Zn2Au2MgSr (No. 164) was studied in ML-r²SCAN, where its interband part of Im ε(ω) at a photon energy of 0.5 eV equals 38.3.

CPtRuAl (No. 216) was studied in ML-r²SCAN, where its interband part of Im ε(ω) at a photon energy of 0.5 eV equals 29.6.

MoTiSb (No. 70) was studied in ML-r²SCAN, where its interband part of Im ε(ω) at a photon energy of 0.5 eV equals 50.

Within ML-r2SCAN+rVV10, CuEu2Sb2 (No. 12) is found to have an interband part of Im ε(ω) at a photon energy of 0.5 eV of 18.2.

Ge7Pb2 (No. 164) was studied in ML-r²SCAN, where its interband part of Im ε(ω) at a photon energy of 0.5 eV equals 11.2.

Within ML-r²SCAN, AlZnPdRh (No. 47) is found to have an interband part of Im ε(ω) at a photon energy of 0.5 eV of 30.6.

Within ML-r²SCAN, Pt4InAu3Sr2 (No. 115) is found to have an interband part of Im ε(ω) at a photon energy of 0.5 eV of 59.

Within ML-r²SCAN, VNi2Mo (No. 119) is found to have an interband part of Im ε(ω) at a photon energy of 0.5 eV of 77.

Within ML-r²SCAN, ZnCoGe4 (No. 72) is found to have an interband part of Im ε(ω) at a photon energy of 0.5 eV of 44.8.

Ga4Mg2Sr3 (No. 12) was studied in ML-r²SCAN, where its interband part of Im ε(ω) at a photon energy of 0.5 eV equals 43.9.

Within ML-r2SCAN+rVV10, Co2SbTe2 (P63/mmc) is found to have an interband part of Im ε(ω) at a photon energy of 0.5 eV of 44.3.

Within ML-r²SCAN, AlAuEr (No. 62) is found to have an interband part of Im ε(ω) at a photon energy of 0.5 eV of 49.

Ti5Se8 (No. 12) was studied in ML-r²SCAN, where its interband part of Im ε(ω) at a photon energy of 0.5 eV equals 25.2.

Within ML-r2SCAN+rVV10, Nb2SbO6 (No. 12) is found to have an interband part of Im ε(ω) at a photon energy of 0.5 eV of 3.66.

Within ML-r²SCAN, MgPdFeGa (F-43m) is found to have an interband part of Im ε(ω) at a photon energy of 0.5 eV of 64.

SnAu2AgBa (No. 119) was studied in ML-r²SCAN, where its interband part of Im ε(ω) at a photon energy of 0.5 eV equals 42.6.

Within ML-r²SCAN, Ba5Mg6Zn4Pt3Au (P63/mmc) is found to have an interband part of Im ε(ω) at a photon energy of 0.5 eV of 78.

AgSr2Si3 (No. 69) was studied in ML-r²SCAN, where its interband part of Im ε(ω) at a photon energy of 0.5 eV equals 17.1.

Within ML-r²SCAN, Mg6LaCa (No. 38) is found to have an interband part of Im ε(ω) at a photon energy of 0.5 eV of 103.

Cs3Cu8Se6 (C2/m) was studied in ML-r²SCAN, where its interband part of Im ε(ω) at a photon energy of 0.5 eV equals 2.79.

Au2Cu9Si (No. 123) was studied in ML-r²SCAN, where its interband part of Im ε(ω) at a photon energy of 0.5 eV equals 110.

RuSc4C2As (No. 187) was studied in ML-r²SCAN, where its interband part of Im ε(ω) at a photon energy of 0.5 eV equals 24.8.

Zn2CuSr (No. 166) was studied in ML-r²SCAN, where its interband part of Im ε(ω) at a photon energy of 0.5 eV equals 42.8.

Within ML-r²SCAN, Sn4Cu9Lu2Sr3 (No. 12) is found to have an interband part of Im ε(ω) at a photon energy of 0.5 eV of 51.